Source of all values: a machine-learned model estimating the named method's output, not calculations or measurements. Some random noise has been added.

In this work, the relaxed separation work for Ag(001) on W2C(111) (ζ-Fe2N structure) with C at a dose of 1.4e15 cm^-2 where the two meet (remark: not checked against measurements) at the ML-estimated r2SCAN level is 1.1 J/m^2.
We consider Ga on the Si sublattice placed at the YCu2-on-SiGe(001) interface (remark: an idealized interface), for which the ML-estimated r2SCAN segregation energy is -0.7 eV.
For the complex formed by palladium at an interstitial site and chromium at an interstitial site in tetragonal strontium titanate (I4/mcm, no. 140), the complex binding energy (neutral defects, isolated defects minus complex) at the ML-estimated HSE06 level of theory is 1.6 eV.
When an overlayer of CuAu(101) on WO3(001) (monoclinic tungsten trioxide structure) with 6.5e14 S atoms per square centimetre at the buried interface (remark: not checked against measurements) is treated with ML-estimated r2SCAN, the work of separation (relaxed, with the impurity staying on whichever surface gives the lower energy) is 0.2 J/m^2.
Q: What is the ML-estimated HSE06 association energy (energy released on pairing) for neutral defects for a defect pair of the C interstitial and the Sc interstitial in hexagonal lanthana (P-3m1)? A: 3.44 eV.
We report the ML-estimated r2SCAN segregation energy for P substituting for Si located at the Si(001)/Cu boundary (remark: an idealized interface) as about -0.8 eV.
System: one H atom in an interstitial position at the interface that Ge(110) forms with PtSi (MnP type) (remark: an idealized interface); functional: ML-estimated r2SCAN; interface segregation energy: -1.1 eV.
